Surrogate-model predictions

Task: estimate the surrogate r2SCAN+rVV10 result for Gd₂BiO₂(001) grown on YbIn(110).
Answer: ideal work of separation (W_sep) 1.65 J/m^2

Q: What does surrogate r2SCAN+rVV10 give for ZrSi₂(010) grown on BaTiF₆(101̄0) (remark: this method failed a lab check: work of separation)?
A: The ideal work of separation (W_sep) is 1.22 J/m^2.

Task: estimate the surrogate r2SCAN+rVV10 result for CoSi(111) grown on La₂O₂S(0001) (remark: this method failed a lab check: work of separation).
Answer: ideal work of separation (W_sep) 1.34 J/m^2

Task: estimate the surrogate r2SCAN+rVV10 result for P63/mmc Hf(10-10) on Pm-3m TbHg(110).
Answer: ideal work of separation (W_sep) 2.87 J/m^2

Q: What does surrogate r2SCAN+rVV10 give for Li₂Te(110) grown on Ca₄P₂O(001)?
A: The ideal work of separation (W_sep) is 0.72 J/m^2.

Q: What does surrogate r2SCAN+rVV10 give for P63/mcm Ti5Si3(10-10) on P63/mmc Mg(10-11)?
A: The ideal work of separation (W_sep) is 2.52 J/m^2.

Q: What does surrogate r2SCAN+rVV10 give for P4/nmm InBi(001) on F-43m TmNiSb(110) (remark: this method failed a lab check: work of separation)?
A: The ideal work of separation (W_sep) is 1.1 J/m^2.

Q: What does surrogate r2SCAN+rVV10 give for Al(111) on a NbSi₂(112̄1) substrate (remark: this method has passed no lab check, and failed one on pairs that react)?
A: The separation work is 2.69 J/m^2.